Calculated results with some random noise added

At the approximate HSE06 level, the In–vacancy complex (In_Hf–V_O) in monoclinic HfO2 (P21/c, no. 14) shows a binding energy (positive if they attract) (In_Hf(-1) + v_O(0) → In_Hf–v_O(-1)) of 1.68 eV.
According to approximate HSE06, the Au–B complex (Au_Si–B_Si) in Si has a binding energy (positive if they attract) (between neutral defects) of 0.34 eV.
At the approximate HSE06 level, F on O's site next to Si on Zr's site in monoclinic ZrO2 (P21/c) shows a binding energy (positive if they attract) (F_O(+1) + Si_Zr(0) → F_O–Si_Zr(+1)) of 0.37 eV.
According to approximate HSE06, the Na–vacancy complex (Na_Sn–V_O) in tetragonal OSn has a binding energy (positive if they attract) (between neutral defects) of 0.73 eV.
According to approximate HSE06, the Mo–vacancy complex (Mo_W–V_Se) in 2H-Se2W has a transition level above valence band (0/-1) of 1.37 eV.
At the approximate HSE06 level, Sc on Al's site next to interstitial N in wurtzite AlN (P63mc) shows a binding energy (positive if they attract) (Sc_Al(0) + N_i(+1) → Sc_Al–N_i(+1)) of -0.4 eV.
According to approximate HSE06, the Zr–vacancy complex (Zr_Ga–V_Ga) in monoclinic Ga2O3 (remark: Zr_Ga–v_Ga(+2) can rearrange into a lower defect; the host may rearrange around Zr_Ga–v_Ga(+2); Zr_Ga–v_Ga can rearrange into a lower defect; v_Ga(+1) can rearrange into a lower defect; the host may rearrange around v_Ga(+1); v_Ga can rearrange into a lower defect) has a binding energy (positive if they attract) (Zr_Ga(+1) + v_Ga(+1) → Zr_Ga–v_Ga(+2)) of 0.09 eV.
At the approximate HSE06 level, Hf on Al's site next to Hf on Al's site in alpha-Al2O3 (R-3c) shows a transition level below conduction band (+1/0) of 1.81 eV.